Estimated by a model fitted to DFT

ML-predicted DFT-HSE06 gives Hf on Zr's site next to O on Zr's site in monoclinic ZrO2 [P21/c] a binding energy of the complex (Hf_Zr^{0} + O_Zr^{-1} → (Hf_Zr–O_Zr)^{-1}, isolated defects minus complex) of 0.12 eV.
ML-DFT-r2SCAN gives migration of the Y_C–V_C pair in 3C-SiC (q = +3) a migration barrier of 5.56 eV.
surrogate DFT-r2SCAN gives Cr migration by the interstitial mechanism in HfO2 [P21/c] (monoclinic, charge +1) a migration barrier of 2.95 eV.